Estimated by a model fitted to DFT

estimated HSE run on monoclinic zirconia [No. 14], Re_Zr–Ta_Zr pair (remark: shallow levels aren't counted) finished: (−1/−2) defect level above the top of the valence band = 4.88 eV